Surrogate-model predictions

orthorhombic CuSe2(010) covered by orthorhombic Cu3Al(100) | surrogate r2SCAN+rVV10 | work of separation: 1.2 J/m²
orthorhombic GdScO3(001) covered by cubic Co2MnGe(110) | surrogate r2SCAN+rVV10 (remark: this method failed a lab check: work of separation) | work of separation: 2.1 J/m²
rhombohedral RbSmO2(0001) covered by cubic YAg(110) | surrogate r2SCAN+rVV10 (remark: this method failed a lab check: work of separation) | work of separation: 0.3 J/m²
cubic BaS(100) covered by tetragonal Cs2HgO2(001) | surrogate r2SCAN+rVV10 | work of separation: 0.7 J/m²
I4/mcm Zr2Ni(211) on P6222 NbGe2(10-10) | surrogate r2SCAN+rVV10 | work of separation: 3.7 J/m²
cubic Rh(111) covered by orthorhombic PtGe2(101) | surrogate r2SCAN+rVV10 | work of separation: 3.4 J/m²
cubic LaMg(100) covered by orthorhombic TiB(001) | surrogate r2SCAN+rVV10 | work of separation: 3 J/m²
rhombohedral PtCoO2(0001) covered by cubic YMg(110) | surrogate r2SCAN+rVV10 | work of separation: 5.5 J/m²